Machine-learning estimates, not calculations

At the estimated r²SCAN+rVV10 level, the beryllium fluoride (10-11) (P3_121)/magnesium stannide (110) (Fm-3m) interface shows a work of separation (WoS) of 0.82 J/m^2. At the estimated r²SCAN+rVV10 level, P63/mmc Pr(0001) on P-3m1 SrMg2N2(0001) (remark: this method failed a lab check: work of separation) shows a work of separation (WoS) of 1.7 J/m^2. At the estimated r²SCAN+rVV10 level, the vanadium(111) (Im-3m)/zirconium disilicide (021) (Cmcm) interface shows a work of separation (WoS) of 4.47 J/m^2. At the estimated r²SCAN+rVV10 level, the vanadium nitride (100) (Fm-3m)/tungsten diselenide (0001) (P6_3/mmc) interface (remark: this method failed a lab check: work of separation) shows a work of separation (WoS) of 0.62 J/m^2. At the estimated r²SCAN+rVV10 level, the scandium fluoride (110) (Pm-3m)/ThNiSn(110) (F-43m) interface shows a work of separation (WoS) of 1.05 J/m^2. At the estimated r²SCAN+rVV10 level, the pentatantalum trisilicide (211) (I4/mcm)/niobium phosphide (103) (I4_1md) interface shows a work of separation (WoS) of 3.47 J/m^2. At the estimated r²SCAN+rVV10 level, the manganese arsenide (10-10) (P6_3/mmc)/zirconium(10-11) (P6_3/mmc) interface shows a work of separation (WoS) of 3.16 J/m^2. At the estimated r²SCAN+rVV10 level, Im-3m Nb(111) on Fm-3m YP(100) shows a work of separation (WoS) of 2.24 J/m^2. At the estimated r²SCAN+rVV10 level, the YGe3(010) (Cmcm)/holmium monosulfide (100) (Fm-3m) interface shows a work of separation (WoS) of 2.26 J/m^2. According to estimated r²SCAN+rVV10, the nickel(100) (Fm-3m)/BaAgSb(10-10) (P6_3/mmc) interface (remark: this method failed a lab check: work of separation) has a work of separation (WoS) of 1.57 J/m^2. At the estimated r²SCAN+rVV10 level, the niobium(110) (Im-3m)/Cu2CdSiTe4(001) (I-42m) interface (remark: this method failed a lab check: work of separation) shows a work of separation (WoS) of 2.24 J/m^2. According to estimated r²SCAN+rVV10, the ruthenium diantimonide (101) (Pnnm)/barium chloride (100) (Pnma) interface has a work of separation (WoS) of 0.5 J/m^2. According to estimated r²SCAN+rVV10, the ThRh3(110) (Pm-3m)/PdHg(111) (P4/mmm) interface has a work of separation (WoS) of 3.18 J/m^2. At the estimated r²SCAN+rVV10 level, the tantalum hemicarbide (01-11) (P-3m1)/Zr3O(10-11) (R-3c) interface shows a work of separation (WoS) of 3.16 J/m^2. According to estimated r²SCAN+rVV10, the zirconium tritelluride (001) (P2_1/m)/ruthenium diantimonide (010) (Pnnm) interface (remark: this method failed a lab check: work of separation) has a work of separation (WoS) of 0.53 J/m^2. According to estimated r²SCAN+rVV10, the barium zincate (10-12) (P3_121)/gallium arsenide (110) (F-43m) interface has a work of separation (WoS) of 1.57 J/m^2.